Rough figures, taken from calculations and perturbed at random

| compound | symmetry | system | theory | remark | result |
|---|---|---|---|---|---|
| monoclinic ZrO2 | - | Ge on Zr's site next to Nb on Zr's site | approximate HSE06 | - | reaction energy gain for Ge_Zr(-2) + Nb_Zr(-1) → Ge_Zr–Nb_Zr(-3) -0.22 eV |
| ferroelectric orthorhombic HfO2 | - | vacancy left by a missing Hf atom and a single H interstitial on neighbouring sites | approximate HSE06 | v_Hf–H_i(-5) may not be converged | ε(-3/-5) above the valence band maximum 5.79 eV |
| Ga2O3 | - | diffusing Sb interstitials carrying total charge +3, β-phase | approximate r2SCAN | - | rate-limiting migration barrier (along [0 1 0]) 0.43 eV |
| wurtzite AlN | - | nearest-neighbour configuration of B on the Al sublattice and Mg substituting for Al | approximate HSE06 | - | binding energy (attraction positive) for B_Al(0) + Mg_Al(-1) → B_Al–Mg_Al(-1) 0 eV |
| wurtzite GaN | - | Mg atom at an interstitial site carrying total charge +2 | approximate HSE06 | - | migration barrier (in all three dimensions) 2.48 eV |
| Si-I | - | 1NN complex of a single Zn atom replacing Si with interstitial C | approximate HSE06 | Zn_Si–C_i(0) can rearrange into a lower defect; Zn_Si–C_i(0) has rearranged away from the named sites; the host may rearrange around Zn_Si–C_i(0); Zn_Si–C_i can rearrange into a lower defect | transition level above valence band (0/-1) 1.06 eV |
| crystalline InGaZnO4, with Ga and Zn ordered in rows | - | nearest-neighbor pair of interstitial H and Al at a Zn site | approximate HSE06 | - | energy released by the reaction Al_Zn(+1) + H_i(+1) → Al_Zn–H_i(+2) -0.38 eV |
| beta-Si3N4 | P63/m | Mg at a site normally held by Si and the Mg-on-Si substitution on neighbouring sites | approximate HSE06 | the host may rearrange around Mg_Si–Mg_Si(-1) | binding energy for Mg_Si(-1) + Mg_Si(0) → Mg_Si–Mg_Si(-1) 0.77 eV |
| 4H-SiC | P63mc | P on C's site next to a vacancy of C | approximate HSE06 | - | +3/+2 level relative to the VBM 1.14 eV |
| SiGe, ordered as zinc blende (the real alloy is random) | - | nearest-neighbour pair of P on the Si sublattice and the V_Si defect | approximate HSE06 | P_Si–v_Si(-3) can rearrange into a lower defect; P_Si–v_Si can rearrange into a lower defect; P_Si(+1) can rearrange into a lower defect | pair binding energy for a Fermi level at the conduction band's bottom 1.19 eV |
| alpha-quartz SiO2 | P3221 | 1NN complex of N occupying one O site with Ge at a site normally held by Si | approximate HSE06 | - | transition level for +2/+1 relative to the VBM 0.12 eV |
| theta-Al2O3 | - | one Ga atom in place of a host Al atom and a vacancy on the Al sublattice side by side | approximate HSE06 | Ga_Al–v_Al(-3) may not be converged; v_Al(-3) may not be converged | pair binding energy (Ga_Al(0) + v_Al(-3) → Ga_Al–v_Al(-3)) 0.13 eV |
| HfSiO4 | - | +3 state of Cl_O bound to a nearest-neighbour O vacancy, zircon-type | approximate HSE06 | - | migration barrier (in all three dimensions) 3.43 eV |
| HfZrO4 | Pc | substitutional Sc on the Hf sublattice next to Ta replacing a Hf atom, an ordered alloy | approximate HSE06 | - | binding energy associated with Sc_Hf(-1) + Ta_Hf(+1) → Sc_Hf–Ta_Hf(0) 0.48 eV |
| TiO2 | - | interstitial Cl atom carrying total charge +1, anatase | approximate HSE06 | - | migration energy (within the (0 0 1) plane) 0.97 eV |
| ZB InP | - | vacancy left by a missing In atom and Sn occupying one In site on neighbouring sites | approximate HSE06 | Sn_In–v_In(0) can rearrange into a lower defect; Sn_In–v_In can rearrange into a lower defect; v_In(0) can rearrange into a lower defect; the host may rearrange around v_In(0); v_In can rearrange into a lower defect | binding energy of the neutral pair 1.4 eV |
| α-quartz GeO2 | P3121 | 1NN complex of Y occupying one Ge site with the Si-on-Ge substitution | approximate HSE06 | Si_Ge–Y_Ge can rearrange into a lower defect; the host may rearrange around Si_Ge–Y_Ge(+1); the host may rearrange around Si_Ge–Y_Ge(+2) | transition level above valence band (+2/+1) 0.88 eV |
| zinc-blende CdTe | - | 1NN complex of As substituting for Te with substitutional Ga on the Cd site | approximate HSE06 | - | Fermi-level-dependent binding energy at mid-gap 0.87 eV |
| bixbyite In2O3 | - | Ti interstitial [+4] | approximate r2SCAN | In r2SCAN a form with the displaced host atom further from the guest, or the host further rearranged, lies up to 0.2 eV below the lowest compact form | energy barrier for diffusion (excluding formation) (in all three dimensions) 1.29 eV |
| zinc-blende ZnTe | - | N_Te-V_Zn complex | approximate HSE06 | N_Te–v_Zn can rearrange into a lower defect | binding energy of the -2 complex -0.06 eV |
| wurtzite ZnO | - | Li at an interstitial site next to one Na atom in place of a host Zn atom | approximate HSE06 | a level of Na_Zn may be missing | binding energy (positive if they attract) (Fermi level at the valence band's top) 0.61 eV |
| 2H-MoS2 | P63/mmc | vacant sulfur site | approximate HSE06 | - | 0/-1 thermodynamic level (from VBM) 1.48 eV |
| Ag | Fm-3m | Ti hopping via vacancies, fcc, on Ag's site, paired with a vacancy of Ag | approximate r2SCAN | - | migration barrier (in all three dimensions) 0.83 eV |
| zircon (ZrSiO4) | - | N occupying one O site and La on the Zr sublattice on neighbouring sites | approximate HSE06 | - | ε(0/-1) referenced to the valence band edge 2.6 eV |
| tetragonal SrTiO3 | I4/mcm | one Mg atom in place of a host Ti atom immediately neighbouring Nb occupying one Ti site | approximate HSE06 | sensitive to the host's soft mode; the perfect host can distort, which the reference lacks; the host may rearrange around Mg_Ti(0) | charge-neutral pair binding energy 2.34 eV |